Properties predicted by machine learning for known or invented materials (not first-principles results).

With ML-DFT-r2SCAN, we obtain for Re6MnRu5 (Immm) a predicted band gap of 0.0 eV.
With ML-DFT-r2SCAN, we obtain for MnRuGe (P$\bar{6}$2m) a predicted band gap of 0.0 eV.